# A fitted model's guesses for possibly hypothetical materials

an ML model of the study of a defect (r²SCAN, against HSE06's band edges) run on SrPbSeIF (space group P4/nmm), lithium in an interstitial position (remark: further charges may be stable) finished: defect formation energy at mid-gap under the most favorable growth conditions = 0.69 eV
ML-HSE06 + SOC run on CdS–GaAs₁₋ₓSbₓ (x = 0.125) heterointerface grown on In₀.₁₂₅Al₀.₈₇₅As(001) (remark: this method failed a lab check) finished: VBM of CdS relative to GaAs₀.₈₇₅Sb₀.₁₂₅ = -1.53 eV
ML-r2SCAN run on ruthenium containing dissolved bromine at 600 kelvin finished: grain-boundary segregation free energy ΔG_seg = -1.58 eV
ML-HSE06 + SOC run on In₀.₆₂₅Al₀.₃₇₅As₀.₆₈₇₅P₀.₃₁₂₅–Ge heterointerface grown on Si₀.₂₅Ge₀.₇₅(110) (remark: this method failed a lab check) finished: VBM of In₀.₆₂₅Al₀.₃₇₅As₀.₆₈₇₅P₀.₃₁₂₅ relative to Ge = -0.67 eV
ML-r2SCAN run on Ru2Ge3 (space group P-4c2), at 300 K finished: phonon thermal conductivity of the isotopically pure crystal = 3.00 W m-1 K-1
ML-r2SCAN run on LiPa₃O₈ (space group I4/mmm), 300 K finished: phonon thermal conductivity of the isotopically pure crystal = 5.1 W m-1 K-1
ML-r2SCAN run on PdRu₂ (space group Cmcm), neutral missing palladium atom, μ_Pd at the Pd-rich limit finished: ΔEf = 1.82 eV
ML-r²SCAN+rVV10 run on Nb₂O₅(110)/Zr(0001) interface (remark: this method failed a lab check) finished: work of interfacial separation per unit area = 3.38 J m-2
ML-r²SCAN with hybrid band edges run on a-Ba₀.₈Be₀.₂O on a GaN substrate (remark: a learned potential made the glass; this method failed a lab check) finished: conduction band offset (CBO, barrier for electrons) = 0.93 eV
ML-r²SCAN with hybrid band edges run on a-Er₀.₇Al₀.₃O₀.₉₁N₀.₃₉ on a GaP substrate (remark: a learned potential made the glass; this method failed a lab check; 4f levels left out) finished: conduction band offset (CBO, barrier for electrons) = 1.01 eV
ML-r2SCAN run on Pt₅SSb (space group Immm) finished: unscreened plasma frequency = 3.81 eV
ML-r²SCAN+rVV10 run on amorphous In29Sn25Al23Zr23 oxide (remark: a learned potential made the glass) finished: density = 5.74 g/cm3
ML-r²SCAN and HSE06 run on Li₆InRuS₄O₆ (space group Pnma) finished: ε(0) = 8.7
ML-HSE06 + SOC run on In0.5625Al0.125Ga0.3125As/In0.25Al0.6875Ga0.0625As0.5625Sb0.4375 on GaP(110) (remark: this method failed a lab check) finished: VBM of In₀.₅₆₂₅Al₀.₁₂₅Ga₀.₃₁₂₅As relative to In₀.₂₅Al₀.₆₈₇₅Ga₀.₀₆₂₅As₀.₅₆₂₅Sb₀.₄₃₇₅ = -0.28 eV
ML-r2SCAN run on PdTeSe (space group Pmn21) finished: unscreened plasma frequency = 3.91 eV
ML-r²SCAN+rVV10 with HSE06 band edges run on IrTe₂–1L-MoSe₂ interface (remark: this method failed a lab check) finished: Schottky barrier height for electrons = 0.98 eV
ML-HSE06 run on Li4Hf2SiC2O12 (space group P21/c) finished: estimated Eg = 6.43 eV
ML-r2SCAN run on Mo₃GaSi₅ (space group Fdd2) finished: estimated Eg = 0.00 eV
ML-r²SCAN+rVV10 with HSE06 band edges run on Pnma BiCuS2(100) on P4mm PbTiO3(100) finished: VBM of BiCuS₂ relative to PbTiO₃ = 1.14 eV
ML-r2SCAN run on Nb, single lanthanum impurity atom finished: solution energy E_sol (elemental solute reference) = 2.02 eV
ML-r²SCAN+rVV10 run on non-crystalline Ti₃₀Hf₃.₃O₆₆.₇ (remark: a learned potential made the glass) finished: formation energy per atom (E_form) = -3.35 eV/atom
ML-r2SCAN run on ScRh on a Ga₂AsP(001) substrate finished: interface energy = 0.49 J m-2
ML-r2SCAN run on Ba2La2O5 (space group Pbam) finished: shear modulus = 31.4 GPa
ML-r2SCAN run on Zr3MnSb7 (space group Pnma) finished: shear modulus = 50 GPa